Estimates, from a fitted model

ML-estimated electronic dielectric constant
La₃Tm₉Hg₂Te₂S₁₈: 6.6
cubic TlNiF₃ (Pm3̄m, #221): 3.08
RbGaO₂: 2.90
SrMg₂P₂: 6.9
ZnN₂: 4.34
Na₃SbF₈: 1.75
Nb4SiMoS10: 13.2
orthorhombic HoPrS₃ (Pnma, #62): 6.9
CsBr₀.₈Cl₀.₂: 2.74
P21/m Zn2GaCN: 7.6
Fe(BO₂)₃: 3.55
Zr₂CeO₆: 4.89
Fe₃NaTi₂B₂O₁₁: 4.26
Li2HoGaS4: 5.2
Zn₂SnGeAs₄: 12.3
K₅Pt₂I₁₂Cl: 4.97
monoclinic Mn₂C₂O₇ (C2/m, #12): 3.66
Sr₄Sn₃O₁₀: 3.71
ErLu₃H₁₂: 6.9